| crystal | symmetry | case | method | remark | result |
|---|---|---|---|---|---|
| MgZr4Ga | P4/mmm | - | ML-r2SCAN meta-GGA | - | formation energy -0.2 eV/atom |
| Zn2Fe(PO4)2·4H2O | P-1 | (100) surface, from the bulk band edges | ML-r2SCAN+U | - | ionization energy 5.8 eV |
| β-Al0.5Ga1.5O3/β-Al0.5In0.5GaO3 on β-AlIn0.25Ga0.75O3(001) | - | - | an ML model of a dielectric-dependent hybrid + SOC | this method failed a lab check | electron barrier from the first layer into the second -0.4 eV |
| Sc6B5 | C2/m | - | ML-r2SCAN meta-GGA | - | phonon-limited resistivity at 300 K 59 μΩ cm |
| lithium gallium chloride (LiGaCl3) | Pnma, no. 62 | temp. 300 K | ML-r2SCAN meta-GGA | - | isotopically pure lattice thermal conductivity 0.8 W/(m K) |
| manganese tantalum fluoride (MnTa2F12) | P-3, no. 147 | (10-12) surface | ML-r2SCAN+rVV10 | - | ionization energy 8.0 eV |
| magnesium manganese oxide (Mg2MnO3) | Cmc2_1, no. 36 | - | ML-r2SCAN meta-GGA | - | shear modulus 42 GPa |
| Zr-Pd-Pt compound ZrPd4Pt | Cmmm, no. 65 | - | ML-r2SCAN meta-GGA | - | plasma frequency 4.4 eV |
| Ca5SrN | Immm | - | ML-r2SCAN+rVV10 | - | plasma frequency 2.7 eV |
| Tc5Ni7Ge2Pt4Rh | C2/c, no. 15 | - | ML-r2SCAN meta-GGA | - | phonon-limited resistivity at 300 K 73 μΩ cm |
| K2Tl2SnO6 | C2/m | (010) surface | ML-r2SCAN+rVV10 | - | ionization energy 5.0 eV |
| 4H-SiC covered by a-Ge0.8In0.2O1.9 | - | - | ML-r2SCAN with hybrid band edges | a learned potential made the glass; this method failed a lab check | electron barrier -0.8 eV |
| yttrium magnesium selenide (Y2MgSe4) | Fd-3m, no. 227 | Zr substitutional on Y | ML-r2SCAN+rVV10 with HSE06 band edges | further charges may be stable | transition level above valence band (+1/0) 1.8 eV |
| IrO2 (110)/single-layer ZrSe2 junction | - | - | ML-r2SCAN+rVV10 with HSE06 band edges | this method failed a lab check | electron barrier 0.7 eV |
| β-Ga2O3/β-Al1.5In0.5O3 heterostructure grown on β-Al0.25Ga1.75O3(010) | - | - | an ML model of a dielectric-dependent hybrid + SOC | this method failed a lab check | hole barrier from the first layer into the second 0.2 eV |
| Ca3Mg2Cd3Hg4Se12 | I-42m, no. 121 | - | ML-r2SCAN+rVV10 | - | shear modulus 10 GPa |
| Cs5Ce2F12 | C2/m | - | ML-r2SCAN+U | - | predicted band gap 0.0 eV |
| BiTaO4 (bismuth tantalate) | P2/c, no. 13 | Li interstitial | ML-r2SCAN with HSE06 band edges | further charges may be stable | transition level above valence band (+1/0) 3.6 eV |
| In0.5Al0.5P/Hg0.25Zn0.75Se heterostructure grown on In0.25Al0.75Sb(001) | - | - | ML-HSE06 + SOC | this method failed a lab check | electron barrier from the first layer into the second -0.5 eV |
| Pt (platinum) | Im-3m, no. 229 | Pt vacancy diffusion, path: the easiest | ML-r2SCAN on a learned potential's paths | - | migration barrier 1.2 eV |
| magnesium nickel arsenide (MgNi5As2) | Immm, no. 71 | - | ML-r2SCAN+rVV10 | - | bulk modulus 152 GPa |
| C2/c BiO2(100) on R-3m Cs2O(10-14) | - | - | ML-r2SCAN+rVV10 with HSE06 band edges | - | valence offset (film less substrate) -1.7 eV |
| Sr5Si3Pt | P63/mcm | (0001) surface | ML-r2SCAN meta-GGA | - | work function 2.3 eV |
| Y6PdAl2 | P42/mnm | - | ML-r2SCAN meta-GGA | - | plasma frequency 1.7 eV |
| C16H10N2OS | P-1, no. 2 | - | ML-HSE06 hybrid DFT | - | predicted band gap 2.8 eV |
| Zr3W10C13 | R-3m | (10-11) surface | ML-r2SCAN meta-GGA | - | surface energy 3.4 J/m2 |
| single-layer MoS2 covered by a-Nd2O3 | - | - | ML-r2SCAN with hybrid band edges | a learned potential made the glass; this method failed a lab check; 4f levels left out | electron barrier 3.4 eV |
| Ba-Mg-Ga compound BaMgGa | I4/mmm, no. 139 | - | ML-r2SCAN meta-GGA | - | predicted band gap 0.0 eV |
| orthorhombic Ru5Si3 (110)/perovskite KMgH3 (110) interface | - | - | ML-r2SCAN+rVV10 with HSE06 band edges | this method failed a lab check | electron barrier 0.8 eV |
| Pd (111)–MgTiO3 (10−14) interface | - | - | ML-r2SCAN+rVV10 | this method failed a lab check | work of separation 1.1 J/m² |
| GaGeSb glass (atomic ratio Ga:Ge:Sb = 7:25:68) | - | - | an ML model of a learned potential | - | density 5.6 g/cm³ |
| Ti2SiN | P6_3/mmc, no. 194 | neutral Si vacancy, Si-rich growth conditions | ML-r2SCAN meta-GGA | - | formation energy 1.6 eV |